Machine-learning estimates, not calculations

| formula | space group | case | functional | binding energy (positive if they attract) (Fermi level at the host's own trapped hole's level) [eV] |
|---|---|---|---|---|
| monoclinic HfO2 | P21/c | C on Hf's site next to interstitial Fe | ML-predicted HSE06 | 0.79 |